# Properties predicted by machine learning for materials that may not exist (not calculations)

[ML-r²SCAN+rVV10] Hf₁₈.₈La₁₂.₄Si₄.₂O₆₄.₆ glass (remark: a learned potential made the glass): Young's modulus E = 107 GPa
[ML-r²SCAN+rVV10] Zr₂₆.₇Ba₉.₉O₆₃.₄ glass (remark: a learned potential made the glass): Young's modulus E = 92 GPa
[ML-r²SCAN+rVV10] Zr₂₅.₃₂Ta₆.₁₇Ga₀.₉₇O₆₇.₅₃ glass (remark: a learned potential made the glass): Young's modulus E = 131 GPa
[ML-r²SCAN+rVV10] iron-phosphorus-carbon glass (18 at.% Fe, 43 at.% P and 39 at.% C, 2.196 g/cm3) (remark: a learned potential made the glass): Young's modulus E = 152 GPa